Calculated results with some random noise added

crystal & case & functional & remark & migration barrier (along [0 0 1]) [eV] \\
\hline
hafnon, HfSiO4 & P in interstitial configuration [+5] & approximate r2SCAN & r2SCAN's barrier changed by -0.31 eV from the smaller supercell to the larger, so it may not be converged in the cell's size; In r2SCAN a form with the displaced host atom further from the guest, or the host further rearranged, lies up to 0.6 eV below the lowest compact form & 1.57 \\